Rough figures, taken from calculations and perturbed at random

- m-hafnium oxide, defect pair of Y at the Hf position and Y at the Hf position: approximate hybrid DFT (HSE06) transition level above valence band (-1/-2) 1.11 eV